Learned estimates of DFT results for known or invented materials (not simulated directly).

With ML-r2SCAN+rVV10 with HSE06 band edges, we obtain for CoGe (100) on a RbTbSe2 (0001) substrate (remark: this method failed a lab check; 4f levels left out) an n-SBH of 2.47 eV. With ML-r2SCAN+rVV10, we obtain for a Re (0001) coating on Y2SiO5 (001) (remark: this method failed a lab check) an ideal work of separation (W_sep) of 1.19 J m⁻². With ML-r²SCAN, we obtain for tetragonal BeCo4Cu4 [#123] a formation energy per atom of 0.05 eV/atom. Calculations on the monoclinic C9H15NO3 (001) surface [#4] with ML-RPBE yield a *OH adsorption energy ΔE from RPBE of 1.47 eV. Calculations on Mg and Fe on each other's sites in cubic FeMg12 [#204] (charge: 0) with ML-r²SCAN yield an energy cost of swapping two nearby atoms of 0.90 eV. Calculations on CaSO4 [P6422] with ML-r2SCAN+rVV10 yield a formation energy per atom of -2.42 eV/atom. With ML-r2SCAN, quasi-harmonic to first order, we obtain for Sr3CeZn4 [P2/c] a r2SCAN-calculated average linear thermal expansivity at T = 300 K of 18.5 ×10⁻⁶ K⁻¹. With ML-r2SCAN+U, we obtain for monoclinic Na3GaCr2O6 [#12] (remark: without LO-TO splitting) a highest-frequency Γ mode without LO–TO splitting of 604 cm⁻¹.